A fitted model's guesses for real and hypothetical materials:

According to ML-r²SCAN, Al5In2 [C2/m] has a Drude plasma energy ħΩ_p of 9.48 eV.
According to ML-r²SCAN, Nb3Al [Pm-3n] has a Drude plasma energy ħΩ_p of 4.45 eV.
According to ML-r²SCAN+rVV10, Pr2GeAs [Cmcm] has a Drude plasma energy ħΩ_p of 2.65 eV.
According to ML-r²SCAN, Dy4Rh10Ga21 [C2/m] has a Drude plasma energy ħΩ_p of 3.03 eV.
According to ML-r²SCAN, Zn15Ag2Ca2 [R-3m] has a Drude plasma energy ħΩ_p of 5.01 eV.
At the ML-r²SCAN level, Sn3MgIn4La2 [P-4m2] shows a Drude plasma energy ħΩ_p of 3.89 eV.
According to ML-r²SCAN, BiAg5Sr4Ba2 [P4/mmm] has a Drude plasma energy ħΩ_p of 3.13 eV.
According to ML-r²SCAN, Ga4Pt9Ba [I4/mcm] has a r2SCAN plasma frequency of 3.03 eV.
At the ML-r²SCAN level, AgCu6TiScMg10 [Pmmm] shows a Drude plasma energy ħΩ_p of 3.64 eV.
At the ML-r²SCAN+rVV10, from the Fermi surface level, Bi10Mg20Sb27 [P-4m2] shows an average plasma frequency ω_p of 2.24 eV.
At the ML-r²SCAN level, ZnGa4Si3Pb2 [P4/mcc] shows a Drude plasma energy ħΩ_p of 6.12 eV.
According to ML-r²SCAN, Ni6PdMg [P4/mmm] has a Drude plasma energy ħΩ_p of 5.39 eV.
At the ML-r²SCAN level, SrAg2Ge2 [I4/mmm] shows a Drude plasma energy ħΩ_p of 5.47 eV.
According to ML-r²SCAN, InPt2Hf2 [P4/mbm] has a Drude plasma energy ħΩ_p of 4.21 eV.
According to ML-r²SCAN, Ca2Ta3InGa3Ru9 [Fmmm] has a Drude plasma energy ħΩ_p of 3.22 eV.
At the ML-r²SCAN level, MgBa3Sb3 [P6_222] shows a Drude plasma energy ħΩ_p of 1.32 eV.